{"compound": "NiIn₅Zn₅ScY₂", "space_group": "Pmm2, orthorhombic", "method": "ML-DFT (r2SCAN)", "elastic tensor component C11 [GPa]": 127}
{"compound": "Sn₈NiCo₂In₂Mn", "space_group": "C2/m, monoclinic", "method": "ML-DFT (r2SCAN)", "elastic tensor component C11 [GPa]": 128}
{"compound": "AlPt₆Li₃", "space_group": "Cmmm, orthorhombic", "method": "ML-DFT (r2SCAN)", "elastic tensor component C11 [GPa]": 241}
{"compound": "GdIn2O4", "space_group": "C2/c", "method": "ML-r2SCAN+U", "elastic tensor component C11 [GPa]": 190}
{"compound": "Hf₁₂MgLa₄", "space_group": "Im3̄m, cubic", "method": "ML-DFT (r2SCAN)", "elastic tensor component C11 [GPa]": 111}
{"compound": "Ir₆ZrGe", "space_group": "P4/mmm, tetragonal", "method": "ML-DFT (r2SCAN)", "elastic tensor component C11 [GPa]": 460}
{"compound": "BiAlCdO", "space_group": "R3m, rhombohedral", "method": "ML-r2SCAN+rVV10 and r2SCAN", "elastic tensor component C11 [GPa]": 108}
{"compound": "Am₃Ge₇S₁₃", "space_group": "P6̄2c, hexagonal", "method": "ML-DFT (r2SCAN)", "elastic tensor component C11 [GPa]": 72}
{"compound": "MgHfZnIn", "space_group": "Pbcn", "method": "ML-DFT (r2SCAN)", "elastic tensor component C11 [GPa]": 146}
{"compound": "Pt₂YBa", "space_group": "Cm, monoclinic", "method": "ML-DFT (r2SCAN)", "elastic tensor component C11 [GPa]": 93}
{"compound": "Ta3Rh5", "space_group": "Cmmm", "method": "ML-DFT (r2SCAN)", "elastic tensor component C11 [GPa]": 365}
{"compound": "Al₆Ag₄Ca", "space_group": "P6̄m2, hexagonal", "method": "ML-DFT (r2SCAN)", "elastic tensor component C11 [GPa]": 113}